Estimates from a network trained on simulations.

CaTiF5 (#15) | ML-r²SCAN+U, with HSE06's ε∞ | static εr: 7
Li2SnHgPb2Se6 (I-42m) | ML-r²SCAN and r²SCAN+rVV10 | static εr: 45
K2Na3Gd20Au5O40 (#31) | ML-r2SCAN meta-GGA | static εr: 15
K3VTe4 (P-43m) | ML-r²SCAN+rVV10 | static εr: 8
Be3GaAsTe3 (#31) | ML-HSEsol | static εr: 9
Rb4LiSn8TeAt19 (P1) | ML-HSEsol | static εr: 28
MnFe2Sb2(PO4)6 (#148) | ML-r²SCAN+U and HSE06 | static εr: 9
Ca5Y2P2O13 (R-3) | ML-r2SCAN meta-GGA | static εr: 16
YBiO3 (#129) | ML-r²SCAN and r²SCAN+rVV10 | static εr: 29
SrAl2Si2O8 (P-3c1) | ML-HSE06 hybrid DFT | static εr: 6.5
Sr3GeSn2O9 (#164) | ML-r2SCAN meta-GGA | static εr: 21
Co4Nb2O9 (#60) | ML-r²SCAN+U and HSE06 | static εr: 17